ML-r2SCAN+rVV10 with HSE06 band edges gives the silver indium selenide (110)/aluminum antimonide (110) interface a valence-band edge of the film above that of the substrate of -0.7 eV.
ML-r²SCAN gives Li2Ga8Al (P4/mmm, tetragonal) a shear modulus G of 17 GPa.
ML-r²SCAN predicts that La3SnGe (Fmmm, orthorhombic) has an E_f of -0.8 eV/atom.
ML-r²SCAN predicts that TaNi2Ga on 6H-SiC(000-1) has an energy per unit interface area of 1.7 J/m².
ML-r2SCAN with hybrid band edges gives the Ga0.7La0.3O1.5/4H-SiC interface (remark: a learned potential made the glass; this method failed a lab check) a conduction band offset (insulator minus the semiconductor) of -0.3 eV.
ML-r2SCAN+rVV10 gives CsPtAs2Te6 (P-31m, trigonal) a predicted band gap Eg of 0.0 eV.
ML-r2SCAN+rVV10 gives LiScSn2F8 (P-1) a hole effective mass mh* of 2.3 m0.
ML-r2SCAN+rVV10 gives potassium (110)/Si-terminated lanthanum oxyorthosilicate (010) (X1 oxyorthosilicate structure) (remark: this method failed a lab check) an interfacial cleavage energy of 0.5 J/m².
an ML model of a dielectric-dependent hybrid with spin–orbit coupling gives LaInO3/PbSnO3 on LaScO3(001) (remark: this method failed a lab check) a conduction-band edge of the second layer above that of the first layer of -1.5 eV.
ML-r2SCAN+rVV10 predicts that Na(110) on BN(110) (zinc blende structure) (remark: this method failed a lab check) has an interfacial cleavage energy of 0.5 J/m².
ML-r2SCAN+rVV10 predicts that Ba2RuGe3(21-31) (P-62m, hexagonal) has a γ_surf of 0.8 J/m².
ML-r2SCAN+rVV10 predicts that WO3–B2O3–Ga2O3–Nb2O5 glass (78.8 mol% WO3, 10.9 mol% B2O3, 8.5 mol% Ga2O3, 1.8 mol% Nb2O5) (remark: a learned potential made the glass) has an E_form of -2.2 eV/atom.